Properties predicted by machine learning

Calculations on Na21MnZr12O35(NO2) [#6] with ML-hybrid DFT (HSE06) yield an energy of formation of -2.6 eV/atom.

Calculations on AgSb2O6 [#12] with ML-hybrid DFT (HSE06) yield an energy of formation of -1.0 eV/atom.

With ML-hybrid DFT (HSE06), we obtain for Zn5MnSe4Br4 [#16] an energy of formation of -0.9 eV/atom.

Calculations on Rb2Hg3Cl8 [#12] with ML-r2SCAN+rVV10 yield an energy of formation of -1.3 eV/atom.

With ML-DFT (r2SCAN), we obtain for Zn3Ge3Te2WO18 [#15] an energy of formation of -1.6 eV/atom.

With ML-DFT (r2SCAN), we obtain for In2Ag4Zn5 [P2/m] an energy of formation of 0.0 eV/atom.

Calculations on Na3EuZr2FePb3F26 [#2] with ML-DFT (r2SCAN) yield an energy of formation of -3.2 eV/atom.

Calculations on Cu2ZnO3 [#59] with ML-DFT (r2SCAN) yield an energy of formation of -1.0 eV/atom.

Calculations on La2TiZn2B8Pt7 [#55] with ML-DFT (r2SCAN) yield an energy of formation of -0.7 eV/atom.

Calculations on CsPbVSe4 [#13] with ML-r2SCAN+rVV10 yield an energy of formation of -0.9 eV/atom.

Calculations on YNb3C3 [Pm-3m] with ML-DFT (r2SCAN) yield an energy of formation of -0.4 eV/atom.

Calculations on La2Pd3AgGe4 [P-4m2] with ML-DFT (r2SCAN) yield an energy of formation of -0.8 eV/atom.

Calculations on NSi18As6 [#12] with ML-DFT (r2SCAN) yield an energy of formation of 0.0 eV/atom.

With ML-r2SCAN+rVV10, we obtain for LaMnBi2 [#63] an energy of formation of -0.6 eV/atom.

With ML-r2SCAN+U, we obtain for AuFe2O6 [#2] an energy of formation of -0.8 eV/atom.

Calculations on Zr3Ag4Pt2Se2O16 [P-4m2] with ML-r2SCAN+rVV10 yield an energy of formation of -1.6 eV/atom.